Estimates, from a fitted model

Table. ML-estimated fundamental band gap [eV].
Eu2Se4Si (space group P2_1, monoclinic) 1.91
Ho2O15Si3Zn6 5.02
Cl3O6SSb3 3.72
Cr2MnSe4 1.13
Nb2Sn2Ni1.05O5.95 1.47
Mg1.92Hg0.08SiSe4 (space group Ama2, orthorhombic) 2.69
S10Se4Si3Sr8 3.36
Cs2S0.95P0.05O4 (space group Pnma, orthorhombic) 6.78
In2S6SiSn 2.07
Zr0.8Sc0.2O1.9009 5.14
RuAsSe0.4Te0.6 0.81
Rb0.04Ag0.96BiF6 2.74
Rb8Hf3Cd2N3Cl15 3.62
Rb2PdO2 1.93
Ag0.3Cs0.7AlS2 (space group C2/c, monoclinic) 3.52
I3KZr 0.75
Cs2TeI5.94Co0.06 (space group P2_1/c, monoclinic) 1.45
BaGa4Se5.25S1.75 2.93
YbSe0.97S0.03 1.42
BiSeBr0.78Cl0.22 (space group Pnma) 1.52
Sr2Te4V 0.43
FeBr1.98Cl0.02 (space group P-3m1, trigonal) 4.03
Bi2Cd4I3 1.54
MnSe0.01S0.99O4 5.66
O6Rb6Te 2.89
Br5Hg3LaO3Zn 2.85
Cr3SbO6 2.26
Ba0.06InAg0.94S2 1.96
AgFe0.04Ga0.96O2 2.61
Ga0.62Al0.38CuTe2 1.50
K2W3S3O16 3.68
Li2ZnSi0.06Ge0.94Se4 2.11